crystal  functional  electron barrier [eV]
interface between W(110) and wurtzite-type BeO(10−10)  ML-r2SCAN+rVV10 with HSE06 band edges  5.20